Machine-learning estimates, not calculations

surrogate r2SCAN+rVV10 gives Pd3Sn(110) (Pm-3m) on a ZnSnP2(110) (I-42d) substrate (remark: this method failed a lab check: work of separation) a work of interfacial separation of 2.31 J m⁻².
surrogate r2SCAN+rVV10 predicts that Pnma HfSi(001) on P-3m1 La2O3(01-11) (remark: this method failed a lab check: work of separation) has a work of interfacial separation of 1.81 J m⁻².
surrogate r2SCAN+rVV10 gives P6/mmm ScB2(11-20) on I-4 ZnAl2Se4(100) (remark: this method failed a lab check: work of separation) a work of interfacial separation of 1.41 J m⁻².
surrogate r2SCAN+rVV10 predicts that Tb(0001) (P63/mmc) on a NbN(100) (Fm-3m) substrate has a work of interfacial separation of 2.91 J m⁻².
surrogate r2SCAN+rVV10 gives ScAl3C3(0001) (P63/mmc) on a BAs(111)B (F-43m) substrate a work of interfacial separation of 3.28 J m⁻².
surrogate r2SCAN+rVV10 gives SrSn(111) (Cmcm) on a PtS(110) (P42/mmc) substrate (remark: this method failed a lab check: work of separation) a work of interfacial separation of 2.17 J m⁻².
surrogate r2SCAN+rVV10 gives CuBS2(101) (I-42d) on a ZnP2(001) (P43212) substrate a work of interfacial separation of 1.13 J m⁻².
surrogate r2SCAN+rVV10 predicts that Cmcm YGe(010) on I4/mmm Bi2O2Se(103) (remark: this method failed a lab check: work of separation) has a work of interfacial separation of 1.84 J m⁻².
surrogate r2SCAN+rVV10 predicts that TiSi(001) (Pnma) on a NaI(110) (Fm-3m) substrate (remark: this method failed a lab check: work of separation) has a work of interfacial separation of 0.77 J m⁻².
surrogate r2SCAN+rVV10 gives ZrC(100) (Fm-3m) on a MgO(100) (Fm-3m) substrate (remark: this method failed a lab check: work of separation) a work of interfacial separation of 0.66 J m⁻².
surrogate r2SCAN+rVV10 gives RuSb2(110) (Pnnm) on a Tm2O2S(0001) (P-3m1) substrate a work of interfacial separation of 0.66 J m⁻².
surrogate r2SCAN+rVV10 gives PtTe2(0001) (P-3m1) on an OsSi(100) (P213) substrate (remark: this method failed a lab check: work of separation) a work of interfacial separation of 1.71 J m⁻².
surrogate r2SCAN+rVV10 gives Cu(111) (Fm-3m) on a Ta2AlC(0001) (P63/mmc) substrate a work of interfacial separation of 4.55 J m⁻².
surrogate r2SCAN+rVV10 predicts that YScO3(100) (Pnma) on an AlAs(110) (F-43m) substrate has a work of interfacial separation of 1.92 J m⁻².
surrogate r2SCAN+rVV10 gives Fd-3m ZrMo2(110) on R-3 ZnSnF6(01-12) (remark: this method failed a lab check: work of separation) a work of interfacial separation of 3 J m⁻².
surrogate r2SCAN+rVV10 predicts that Gd2BiO2(001) (I4/mmm) on a Ca4Al6O13(100) (I-43m) substrate (remark: this method failed a lab check: work of separation) has a work of interfacial separation of 1.91 J m⁻².
surrogate r2SCAN+rVV10 gives CuS(0001) (P63/mmc) on a Sn(100) (I41/amd) substrate a work of interfacial separation of 1.07 J m⁻².
surrogate r2SCAN+rVV10 gives RhSi(100) (P213) on a LuMg(100) (Pm-3m) substrate a work of interfacial separation of 3.22 J m⁻².
surrogate r2SCAN+rVV10 gives Pm-3n W(110) on Fm-3m NaCl(110) (remark: this method failed a lab check: work of separation) a work of interfacial separation of 0.73 J m⁻².
surrogate r2SCAN+rVV10 predicts that Pm-3m LaPb3(110) on F-43m ZnSe(110) (remark: this method failed a lab check: work of separation) has a work of interfacial separation of 0.74 J m⁻².
surrogate r2SCAN+rVV10 predicts that HfO2(100) (Pca21) on a BeSe(100) (F-43m) substrate has a work of interfacial separation of 1.94 J m⁻².
surrogate r2SCAN+rVV10 gives ZrS(001) (P4/nmm) on a CaTi2O4(001) (Cmcm) substrate a work of interfacial separation of 1.03 J m⁻².
surrogate r2SCAN+rVV10 gives Ta5N6(0001) (P63/mcm) on a VRh3(111) (Pm-3m) substrate a work of interfacial separation of 3.18 J m⁻².
surrogate r2SCAN+rVV10 predicts that Ir4Si5(100) (P21/m) on a RbErS2(0001) (R-3m) substrate (remark: this method failed a lab check: work of separation) has a work of interfacial separation of 0.37 J m⁻².